| Compound | Symmetry | System | Method | IP [eV] |
|---|---|---|---|---|
| Tl₂Se₃ | Pnma, no. 62 | (201) facet, from the bulk band edges | ML-r2SCAN+rVV10 | 4.7 |
| Mo₅MgCa₄O₁₂ | Fmmm, no. 69 | (011) facet, from the bulk band edges | ML-DFT-r2SCAN | 3.3 |